Estimated by a model fitted to DFT

Formula, Functional, Remark, Result
P63/mmc Nb2AlC(0001) on Pm-3n Nb3Ge(111), ML-estimated r²SCAN+rVV10, -, ideal work of separation (W_sep) 4 J/m2
P-3m1 CaMg2As2(0001) on P63/mmc SrCuAs(0001), ML-estimated r²SCAN+rVV10, -, ideal work of separation (W_sep) 1.18 J/m2
tetragonal FePt (100)/cubic YPt2 (110) junction, ML-estimated r²SCAN+rVV10, -, ideal work of separation (W_sep) 4.27 J/m2
tetragonal TaNi2 (001)/cubic ScN (100) junction, ML-estimated r²SCAN+rVV10, this method failed a lab check: work of separation, ideal work of separation (W_sep) 3.51 J/m2
cubic YPo (100)/rhombohedral YOF (0001) junction, ML-estimated r²SCAN+rVV10, this method failed a lab check: work of separation, ideal work of separation (W_sep) 0.45 J/m2
P3112 V6C5(0001) on Fm-3m Pt(100), ML-estimated r²SCAN+rVV10, -, ideal work of separation (W_sep) 5.13 J/m2
orthorhombic LaScO3 (001)/cubic SrF2 (110) junction, ML-estimated r²SCAN+rVV10, -, ideal work of separation (W_sep) 1.03 J/m2
orthorhombic ZrGe (001)/monoclinic ZrTe3 (001) junction, ML-estimated r²SCAN+rVV10, -, ideal work of separation (W_sep) 0.96 J/m2
hexagonal Zr2InN (0001)/cubic BP (111)B junction, ML-estimated r²SCAN+rVV10, this method failed a lab check: work of separation, ideal work of separation (W_sep) 3.81 J/m2
hexagonal NiSb (10-11)/cubic HgF2 (111) junction, ML-estimated r²SCAN+rVV10, this method failed a lab check: work of separation, ideal work of separation (W_sep) 1.63 J/m2
hexagonal ScB2 (11-20)/monoclinic GdTaO4 (001) junction, ML-estimated r²SCAN+rVV10, this method failed a lab check: work of separation, ideal work of separation (W_sep) 1.92 J/m2
P4/nmm Bi2OS2(001) on Fm-3m Li2O(111), ML-estimated r²SCAN+rVV10, -, ideal work of separation (W_sep) 0.32 J/m2
cubic Na (111)/W (100) [Pm-3n] junction, ML-estimated r²SCAN+rVV10, -, ideal work of separation (W_sep) 1.61 J/m2
rhombohedral Ti2O3 (11-20)/orthorhombic ScGe (001) junction, ML-estimated r²SCAN+rVV10, -, ideal work of separation (W_sep) 1.6 J/m2
C2/c Cu6Sn5(100) on P-6m2 ZrTe(10-11), ML-estimated r²SCAN+rVV10, -, ideal work of separation (W_sep) 2.05 J/m2
tetragonal K2HgO2 (001)/cubic CsH (100) junction, ML-estimated r²SCAN+rVV10, -, ideal work of separation (W_sep) 0.24 J/m2
tetragonal FeNi (101)/trigonal AlPO4 (0001) junction, ML-estimated r²SCAN+rVV10, this method failed a lab check: work of separation, ideal work of separation (W_sep) 1.7 J/m2
monoclinic Al2O3 (100)/cubic AlAs (110) junction, ML-estimated r²SCAN+rVV10, -, ideal work of separation (W_sep) 0.58 J/m2
orthorhombic YGe (111)/monoclinic MoTe2 (001) junction, ML-estimated r²SCAN+rVV10, -, ideal work of separation (W_sep) 0.78 J/m2
Fm-3m Ni(100) on Fm-3m NaBr(110), ML-estimated r²SCAN+rVV10, this method failed a lab check: work of separation, ideal work of separation (W_sep) 0.72 J/m2
tetragonal TbVO4 (110)/tetragonal LuVO4 (110) junction, ML-estimated r²SCAN+rVV10, -, ideal work of separation (W_sep) 1.41 J/m2
tetragonal SrGa4 (101)/tetragonal Bi2O2Se (101) junction, ML-estimated r²SCAN+rVV10, this method failed a lab check: work of separation, ideal work of separation (W_sep) 1.02 J/m2
cubic TiC (100)/orthorhombic ZnSb (001) junction, ML-estimated r²SCAN+rVV10, this method failed a lab check: work of separation, ideal work of separation (W_sep) 0.99 J/m2
cubic PbS (111)/cubic NaBr (100) junction, ML-estimated r²SCAN+rVV10, -, ideal work of separation (W_sep) 0.22 J/m2
hexagonal TaB2 (10-11)/orthorhombic NiSb2 (010) junction, ML-estimated r²SCAN+rVV10, -, ideal work of separation (W_sep) 1.29 J/m2
cubic ScPt (110)/hexagonal ZrNi3 (0001) junction, ML-estimated r²SCAN+rVV10, -, ideal work of separation (W_sep) 3.44 J/m2
tetragonal HgCdTe2 (001) [zincblende (100)]/monoclinic TaON (11-1) junction, ML-estimated r²SCAN+rVV10, -, ideal work of separation (W_sep) 0.42 J/m2
Al3Sc(111) on TiAl-ended Ti3AlC(001) (antiperovskite structure), ML-estimated r²SCAN+rVV10, "this method has passed no lab check, and failed one on pairs that react", separation work 2.53 J/m2
hexagonal Ru (0001)/tetragonal Ag2BaGeS4 (100) junction, ML-estimated r²SCAN+rVV10, this method failed a lab check: work of separation, ideal work of separation (W_sep) 1.8 J/m2
orthorhombic NiGe (101)/rhombohedral Sb2TeSe2 (0001) junction, ML-estimated r²SCAN+rVV10, this method failed a lab check: work of separation, ideal work of separation (W_sep) 1 J/m2
cubic Fe (110)/orthorhombic ZrPtGe (001) junction, ML-estimated r²SCAN+rVV10, -, ideal work of separation (W_sep) 3.75 J/m2
orthorhombic ScGe (010)/monoclinic Cu2SnS3 (010) junction, ML-estimated r²SCAN+rVV10, this method failed a lab check: work of separation, ideal work of separation (W_sep) 1.72 J/m2